a-Ge0.48Se0.39Si0.13 by an ML model of a learned potential => density ρ 4.33 g/cm³
CeYP2I (P2_1/m) by ML-r2SCAN+rVV10 => me* 11.8 m0
RuAl(110) contact to ML h-BN by ML-r2SCAN+rVV10 with HSE06 band edges (remark: this method failed a lab check) => n-type barrier height 3.05 eV
RhRu3Te8 (R3) by ML-r²SCAN => formation energy per atom -0.38 eV atom⁻¹
Mg3WO6 (I4/mmm) by ML-r2SCAN+rVV10 => B0 151 GPa
Ag2PtGa (P2_1/m) by ML-r2SCAN+rVV10 => formation energy per atom -0.24 eV atom⁻¹
P42/mnm IrO2(110) on C2/m MgMoO4(110) by ML-r2SCAN+rVV10 (remark: this method failed a lab check) => work of separation 1.15 J/m2
(Sc,Sm)Ox-inserted amorphous SiO2/HfO2 (inserted cations: 75% Sc, 25% Sm) by ML-r²SCAN (remark: a learned potential made the glass; this method failed a lab check; the HfO2 is largely crystalline) => change in threshold voltage -0.225 V
double-layer SrI2 by ML-r2SCAN+rVV10 (remark: this method failed a lab check) => work of separation 0.180 J/m2
Pnna SnWO4(010)/I-42m Cu2CdSnTe4(001) by ML-r2SCAN+rVV10 with HSE06 band edges => VBM of the film relative to the substrate -1.01 eV
a-Hf0.51Y0.39Ta0.1Ox by ML-r2SCAN+rVV10 (remark: a learned potential made the glass) => formation energy -3.73 eV atom⁻¹
double-layer Zr2PO2 by ML-r2SCAN+rVV10 (remark: this method failed a lab check) => work of separation 0.387 J/m2
amorphous silicon yttrium oxynitride (Si0.73Y0.27O1.093N0.514) by an ML model of a learned potential => density ρ 3.38 g/cm³
amorphous SiO2/HfO2 with a mixed-oxide dipole layer (50% Rb, 50% Sr, 10.9×10¹⁴ cations/cm²) by ML-r²SCAN (remark: a learned potential made the glass; this method failed a lab check; the HfO2 is largely crystalline) => change in threshold voltage -1.766 V
Co(10-10) contact to ML MoSi2N4 by ML-r2SCAN+rVV10 => unrelaxed W_sep 0.55 J/m2
a-Al0.82Zn0.11B0.07Ox by ML-r²SCAN (remark: a learned potential made the glass) => dielectric constant κ (static) 8.5